# Surrogate-model predictions for real and hypothetical materials (not simulated directly)

BaCr(SO4)2 (space group F23, no. 196) was studied in ML-r²SCAN+U and HSE06, where its electronic permittivity equals 2.68.
Tl2Pd3Se4 (space group P-1, no. 2) was studied in ML-r²SCAN+rVV10, where its hole mass equals 0.85 m_e.
gallium vanadate (GaVO4) (space group P2/c, no. 13) (for T = 300 K) was studied in ML-r2SCAN meta-GGA, where its isotopically pure lattice thermal conductivity equals 5.4 W/(m K).
Within ML-r²SCAN+U and HSE06, clinopyroxene CaCoSi2O6 is found to have a static permittivity of 8.3.
Within ML-r2SCAN meta-GGA, Cd3TeSO (space group C222, no. 21) is found to have an electronic permittivity of 6.88.
Within ML-r²SCAN+rVV10, Y6As5Te (space group P3112) is found to have an energy of formation of -1.82 eV per atom.
Within ML-r2SCAN meta-GGA, a neutral O-site vacancy in LaYRu2O7 (space group Fd-3m, no. 227) (O-rich conditions) is found to have a defect formation energy of 4.01 eV.
The (0001) surface of Ra4CaHf5O15 (space group R-3m) was studied in ML-r2SCAN meta-GGA, where its surface energy equals 1.21 J/m².
Nb11In2Sn4Te2 (space group I-4) was studied in ML-r2SCAN meta-GGA, where its resistivity at 300 K equals 133 μΩ cm.
The (001) surface of BaSr2Ac6O12 (space group P1, no. 1) (from the bulk band edges) was studied in ML-r2SCAN meta-GGA, where its ionization potential equals 3.90 eV.
Ti(0001) on LiGaO2(010) (β-NaFeO2 structure) was studied in ML-r²SCAN+rVV10 with HSE06 band edges, where its electron barrier equals 0.74 eV.
MoPO4·H2O (space group C2/c, no. 15) was studied in ML-HSE06 hybrid DFT, where its estimated band gap equals 3.21 eV.
TiPt12In3 (space group Im-3m, no. 229) was studied in ML-r2SCAN meta-GGA, where its energy of formation equals -0.59 eV per atom.
Within ML-r²SCAN+rVV10, Y4Co2Te15Pt2 (space group P-1) is found to have a plasma frequency of 2.19 eV.
SrBa3Ag2 (space group P6/mmm) was studied in ML-r2SCAN meta-GGA, where its estimated band gap equals 0.00 eV.
a bilayer of LiOH was studied in ML-r²SCAN+rVV10 (remark: this method failed a lab check), where its work of separation equals 0.307 J/m².